A fitted model's guesses for possibly hypothetical materials (not first-principles results)

ML-r2SCAN meta-GGA run on manganese nickel antimonide (MnNi₉Sb₂) (P4/mmm, #123) finished: estimated bandgap energy = 0.00 eV
ML-r2SCAN meta-GGA run on NbPd6Tl (P4/mmm) finished: estimated bandgap energy = 0.00 eV
ML-r2SCAN meta-GGA run on Sr₂Mg₃Ag₅Sn₃Pd₃ (P-4m2, #115) finished: estimated bandgap energy = 0.00 eV
ML-r2SCAN meta-GGA run on Si₆In₂O (Fm-3m, #225) finished: estimated bandgap energy = 0.07 eV